1. Sc3Mn2Tl2Ge8 [P-6m2, hexagonal]: ML-DFT (r2SCAN) B_0 65 GPa
2. HfCrMn [Amm2, orthorhombic], (100) face: ML-DFT (r2SCAN) E_vac − E_F 3.8 eV
3. Pr3Y2Ga4Pt8Rh2 [Immm, orthorhombic]: ML-DFT (r2SCAN) (remark: 4f levels left out) predicted band gap 0.0 eV
4. TlCu2OsO6 [C2, monoclinic]: ML-hybrid DFT (HSE06) predicted band gap 1.3 eV
5. Y2WRu2 [Immm]: ML-DFT (r2SCAN) Drude plasma frequency 4.1 eV
6. Rb2CuAs [Cmcm, orthorhombic], (100) face: ML-r2SCAN+rVV10 E_vac − E_VBM 1.4 eV
7. amorphous Ti56Sr19Ga19Si6 oxide: ML-DFT (r2SCAN) (remark: a learned potential made the glass) total dielectric constant (electronic + ionic) 18
8. Sr3Si10Sn4Ge5P2 [Imm2]: ML-DFT (r2SCAN) predicted band gap 0.3 eV
9. Cu2Ge [Fm-3m, cubic], interstitial copper: ML-r2SCAN with HSE06 band edges (remark: further charges may be stable) (+/0) charge transition level above the VBM 0.9 eV
10. calcium stannate [C2/c, monoclinic], (021) face: ML-DFT (r2SCAN) chlorine adsorption energy calculated with the r²SCAN functional -0.3 eV
11. P4/nmm BiOBr(001) on P42/mnm GeO2(100): ML-r2SCAN+rVV10 (remark: this method failed a lab check) separation work 0.2 J m⁻²
12. VRh3Al2 [P4/mmm, tetragonal]: ML-DFT (r2SCAN) predicted band gap 0.0 eV